A fitted model's guesses for real and hypothetical materials:

Ba3O(CO4) (I4/mcm), neutral O vacancy, O-rich by ML-r2SCAN => unrelaxed defect formation energy 5 eV
La6Th23Sb (Fm-3m, No. 225), neutral missing lanthanum atom, La-rich limit by ML-r2SCAN => unrelaxed defect formation energy 2.1 eV
ScNiIn2 (Cmcm, No. 63), neutral missing indium atom, In-rich limit by ML-r2SCAN => unrelaxed defect formation energy 2.3 eV
GaIn2P3 (Cc), neutral Ga vacancy, Ga-rich by ML-r2SCAN => unrelaxed defect formation energy 4.8 eV
LaAuSi (P213), neutral Si vacancy, Si-rich by ML-r2SCAN => unrelaxed defect formation energy 2.1 eV
WTi3S8 (P42/n, No. 86), neutral missing sulfur atom, S-rich limit by ML-r2SCAN+rVV10 => unrelaxed defect formation energy 2.8 eV
CdZn3S4 (P-43m, No. 215), neutral missing cadmium atom, Cd-rich limit by ML-r2SCAN => unrelaxed defect formation energy 4.6 eV
Fe3Ge2S2 (R-3m, No. 166), neutral missing iron atom, Fe-rich limit by ML-r2SCAN => unrelaxed defect formation energy 0.7 eV
YMn2SiN (Cmcm), neutral Si vacancy, Si-rich by ML-r2SCAN => unrelaxed defect formation energy 2.8 eV
C6H8CdCl2Li2 (P21/m, No. 11), neutral missing lithium atom, Li-rich limit by ML-r2SCAN+rVV10 => unrelaxed defect formation energy 4.7 eV
Ba3O2(O2) (Cmcm, No. 63), neutral missing oxygen atom, O-rich limit by ML-r2SCAN => unrelaxed defect formation energy 1.6 eV
ZrAl8C7 (R-3m, No. 166), neutral missing carbon atom, C-rich limit by ML-r2SCAN => unrelaxed defect formation energy 2.1 eV